compound	symmetry	system	method	E_f [eV]
Au4 Ga3 In1	I4/mmm	neutral Ga vacancy, Ga-rich regime	ML-r2SCAN	-0.03
Na2Ni2Si2O7	C2/m	neutral O vacancy, O-rich	ML-r2SCAN+U	5.76
Fe3Sn2	R-3m	neutral Sn vacancy, Sn-rich	ML-r2SCAN	1.66
Han purple (BaCuSi2O6)	I4/mmm	neutral O vacancy, O-rich regime	ML-r2SCAN	4.68
Ba1 Bi1 Gd1 O6 Sr1	P-1	neutral O vacancy, O-rich regime	ML-r2SCAN	2.64
Co2 Mo1 Ta1	P-6m2	neutral Co vacancy, Co-rich regime	ML-r2SCAN	1.83
KSr7Bi3F3	R3	neutral F vacancy, F-rich	ML-r2SCAN	5.72
Li2 Ni1 S2	Immm	neutral S vacancy, S-rich regime	ML-r2SCAN	2.90